Neural-network predictions (not first-principles results).

a-Al2O3–crystalline TaTcIn2 interface, with 2 O/nm² at the interface | ML-r²SCAN (remark: a learned potential made the glass) | work of separation W_sep without relaxation: 1.75 J m⁻²
B3Ge2Li7O12 (space group P-4) | ML-r²SCAN | effective mass (holes): 8.9 m_e
cubic Cu(111) deposited on hexagonal LiO(0001) | ML-r²SCAN+rVV10 with HSE06 band edges (remark: this method failed a lab check) | φ_Bn: 3.46 eV
Er15Ho5Si16 (space group P21/c) | ML-r²SCAN, quasi-harmonic to first order | average linear CTE at room temperature (r2SCAN): 9.6 ppm/K